# Approximate values from a learned model for materials that may not exist (not first-principles results)

K4CdBr6 (01-12) surface (R-3c, no. 167), from the bulk band edges by ML-HSE06 → valence band maximum below the vacuum level 6.21 eV
Sr3PbSeS3O12 (P1) by ML-r2SCAN+rVV10 → mh 6.4 m₀